These calculated values have been blurred a little, so none is exact

1. 4H-SiC (space group P63mc), O on C's site next to Sc on Si's site: approximate HSE06 pair binding energy ((O(C)-Sc(Si))[+1] from O(C)[+2] + Sc(Si)[−1], energy released on pairing) 2.7 eV
2. monoclinic hafnium oxide (space group P2₁/c), calcium-calcium pair (Ca(Hf)–Ca(Hf)): approximate HSE06 (remark: the host may rearrange around Ca_Hf–Ca_Hf(-2); the host may rearrange around Ca_Hf(0)) pair binding energy ((Ca(Hf)-Ca(Hf))[−2] from Ca(Hf)[−2] + Ca(Hf)[0], energy released on pairing) 1.23 eV
3. α-alumina (space group R3̄c), gallium-carbon pair (Ga(Al)–C(Al)): approximate HSE06 (remark: C_Al–Ga_Al(-1) has rearranged away from the named sites; C_Al–Ga_Al(-4) has rearranged away from the named sites; the host may rearrange around C_Al–Ga_Al(-4); C_Al–Ga_Al(-4) may not be converged) ε(−1/−4) − E_v 6.55 eV
4. ordered Hf₀.₅Zr₀.₅O₂ (space group Pc), oxygen divacancy (Va(O)–Va(O)), an ordered alloy: approximate HSE06 pair binding energy ((Va(O)-Va(O))[+4] from Va(O)[+2] + Va(O)[+2], energy released on pairing) 0.04 eV